Estimates, from a fitted model

For each compound: ML-estimated Debye θ [K]; ML-estimated formation enthalpy per atom [eV/at.]; ML-estimated total thermal conductivity [W/mK]; ML-estimated volume per atom [Å³ per atom]; ML-estimated polycrystalline bulk modulus [gigapascals]
CeIr2Bi2 (P4/nmm) | 180 -0.50 2.56 22.5 120
Nb3PbS6 | 270 -1.1 3.84 21.0 68
Hf4Mn2O | 270 -0.9 3.95 16.45 160
Pr2CuTi12 | 280 -0.04 4.22 19.20 80
Pt3GeTe2 | 170 -0.40 6.6 20.3 100
SrAu2P2 | 220 -0.61 13.6 20.1 80
TiNiP | 520 -1.1 8.3 12.48 180
Ir0.8742Rh0.0558Te2 | 220 -0.33 7.9 23.6 100
Ge4P3 | 360 -0.09 5.6 20.0 49
La3Ni | 150 -0.21 2.06 30.5 32
O5N6 | 180 0.20 2.85 14.11 6.7
Tc0.96Re0.04 | 440 -0.05 45.5 14.33 300
Pr6MnTe1.8Se0.2 | 180 -0.79 1.12 29.6 48
Mg2Mo3Ho | 280 0.03 19.4 19.40 100
Re0.87Fe0.13 (P63/mmc) | 390 -0.03 28.8 14.29 360
NaS0.97Se0.03 | 300 -1.0 1.23 22.8 25
Ni0.95Sb0.05 | 420 -0.02 55 11.28 180
Dy2RuGe | 240 -0.73 4.78 21.4 100
Ce2Al3Si5 | 360 -0.50 19.3 20.5 80
MnSi0.9Ge0.1 | 630 -0.33 5.7 12.11 160
InS2 | 250 -0.58 2.35 22.3 52
CuIr2Te3.9S0.1 | 160 -0.27 3.42 23.1 80
V3Ge0.5B0.5C2 | 710 -0.57 18.9 10.22 220
Mg2Mn | 390 0.03 18.6 18.88 53